Estimates for ideal, clean interfaces

ML-r2SCAN+rVV10 predicts that dinickel silicide (001) grown on lanthanum oxytelluride (103) (remark: this method failed a lab check: work of separation) has a separation work of 1.39 J m⁻².
ML-r2SCAN+rVV10 gives Im-3m W(110) on P-3m1 CaI2(0001) (remark: this method failed a lab check: work of separation) a separation work of 0.26 J m⁻².
ML-r2SCAN+rVV10 gives samarium(0001) grown on TiRu(110) a separation work of 3.31 J m⁻².
ML-r2SCAN+rVV10 predicts that SrAg5(11-21) grown on YCu5(10-10) has a separation work of 1.99 J m⁻².
ML-r2SCAN+rVV10 predicts that Cmcm Pd3S(111) on P-3m1 HfS2(0001) (remark: this method failed a lab check: work of separation) has a separation work of 1.09 J m⁻².
ML-r2SCAN+rVV10 gives P63/mmc C(0001) on R-3m B13C2(0001) a separation work of 0.76 J m⁻².
ML-r2SCAN+rVV10 predicts that Pm-3m YPd3(110) on P63/mcm Hf5Ge3(10-10) has a separation work of 4.26 J m⁻².
ML-r2SCAN+rVV10 predicts that tantalum carbide (100) grown on iron palladium (001) has a separation work of 3.99 J m⁻².